Surrogate-model predictions

The Be–Co complex (Be$_{\mathrm{Si}}$–Co$_{\mathrm{i}}$) in 4H-silicon carbide was studied in surrogate HSE06, where its binding energy (positive if they attract) (Be_Si(-2) + Co_i(+1) → Be_Si–Co_i(-1)) equals 2.14 eV.
Within ML-HSE06, the Na–O complex (Na$_{\mathrm{In}}$–O$_{\mathrm{i}}$) in cubic indium oxide is found to have a binding energy (positive if they attract) (Na_In(-1) + O_i(+1) → Na_In–O_i(0)) of 2.35 eV.